Estimated by a model fitted to DFT

At the ML-r2SCAN level, the 0 state of interstitial Ru in θ-Al2O3 shows an energy barrier for diffusion (excluding formation) of 0.56 eV.

According to surrogate HSE06, a single Se atom replacing Si as a nearest neighbour of the Na_i defect in diamond cubic Si [Fd-3m] has an energy gain upon Se_Si(0) + Na_i(+1) + e⁻ → Se_Si–Na_i(0) of 0.57 eV.

At the ML-predicted HSE06 level, Ca on Zn's site next to Ta on Zn's site in wurtzite ZnO [P63mc] (remark: shallow levels aren't counted) shows a E(+2/+1) − E_VBM of 2.21 eV.

At the estimated HSE06 level, a nearest-neighbor pair of a Mn interstitial and a F_i interstitial in SiGe, ordered as zinc blende (the real alloy is random) shows an energy lowering upon pairing, F_i(-1) + Mn_i(+2) → F_i–Mn_i(+1) of 1.03 eV.

According to ML-HSE06, In on Ge's site next to interstitial Cr in germanium has a fixed-charge binding energy for In_Ge(-1) + Cr_i(+2) → In_Ge–Cr_i(+1) of 0.82 eV.

According to ML-predicted HSE06, a single Na atom replacing Al paired with Mn substituting for Al at nearest-neighbour distance in wurtzite AlN has an energy lowering upon pairing, Mn_Al(+1) + Na_Al(0) → Mn_Al–Na_Al(+1) of 1.1 eV.

According to ML-HSE06, a nearest-neighbor pair of Si on the Al site and a Ge atom occupying a La site in rhombohedral LaAlO3 has a binding energy (positive if they attract) (Fermi level at mid-gap) of 0.11 eV.

According to surrogate HSE06, the nearest-neighbour configuration of the As-on-Hf substitution and Hf occupying one Zr site in Hf0.5Zr0.5O2 in hafnia's polar orthorhombic form, with Hf and Zr in alternate (001) planes has a binding energy (positive if they attract) (As_Hf(-3) + Hf_Zr(0) → As_Hf–Hf_Zr(-3)) of 0.32 eV.

At the ML-HSE06 level, the 1NN complex of Ba at a site normally held by W with a single H interstitial in 2H-WSe2 shows a binding energy at E_F = the conduction band's bottom of 0.9 eV.

At the ML-estimated HSE06 level, the Si_O substitutional defect with an extra Si atom between lattice sites as its nearest neighbour in α-quartz SiO2 [P3221] shows a complex binding energy with E_F at the conduction band's bottom of 1.89 eV.

At the ML-HSE06 level, a nearest-neighbor pair of a Be atom at an interstitial site and C at a Si site in Si2N2O [Cmc21] shows a pair binding energy (C_Si(-2) + Be_i(0) → C_Si–Be_i(-2)) of 2.13 eV.

At the surrogate r2SCAN level, hafnium migration by the interstitial mechanism in ZnSe [F-43m] (zinc-blende, charge +2) shows a long-range migration barrier of 1.47 eV.

According to ML-predicted HSE06, the first-neighbour pair formed by the W-on-Hf substitution and Ta occupying one Hf site in monoclinic HfO2 has an energy lowering upon pairing, Ta_Hf(0) + W_Hf(0) → Ta_Hf–W_Hf(0) of 0.11 eV.

At the surrogate HSE06 level, the C_B-Y_B complex in cubic BN (remark: shallow levels aren't counted) shows a position of the +1/-1 level above the VBM of 4.81 eV.

At the ML-HSE06 hybrid DFT level, B on Ga's site next to interstitial vanadium (V, which isn't a vacancy) in wurtzite GaN [P63mc] (remark: shallow levels aren't counted) shows a charge-state transition level (+/2+) referenced to the VBM of 1.96 eV.

At the ML-HSE06 level, Ta on Sn's site next to interstitial Be in rutile SnO2 [P42/mnm] shows a binding energy for Ta_Sn(+1) + Be_i(+2) → Ta_Sn–Be_i(+3) of -0.67 eV.

At the ML-estimated HSE06 level, a complex of interstitial H and a N interstitial in C [Fd-3m] (remark: shallow levels aren't counted) shows a depth of the 0/-1 level below the CBM of 0.63 eV.

At the ML-HSE06 level, the first-neighbour pair formed by one Li atom in place of a host In atom and a single In interstitial in c-In2O3 (remark: shallow levels aren't counted) shows a transition level above valence band (+2/+1) of 0.19 eV.

According to ML-estimated r2SCAN, C atom at an interstitial site carrying total charge -2 in ZrO2 [P42/nmc] (tetragonal) has a migration barrier of 1.52 eV.

According to surrogate HSE06, the nearest-neighbour pair of a single P vacancy and one B atom in place of a host In atom in zinc-blende InP has a complex binding energy, B_In(0) + v_P(0) → B_In–v_P(0) of 0.25 eV.

According to ML-HSE06, Zn in place of one Be atom next to a F interstitial in wurtzite BeO (remark: shallow levels aren't counted) has a transition level above valence band (-1/-3) of 8.77 eV.

At the ML-predicted HSE06 level, the Mo_Hf-Na_Si complex in hafnon (HfSiO4) shows a charge-conserving binding energy for Mo_Hf(0) + Na_Si(-3) → Mo_Hf–Na_Si(-3) of 0.5 eV.

According to ML-predicted r2SCAN, the Ti interstitial in charge state +4 in 4H-SiC has a migration energy of 2.43 eV.

According to ML-HSE06, the Br_O-Cl_i complex in MgO [Fm-3m] has a pair binding energy at total charge +2 of -0.04 eV.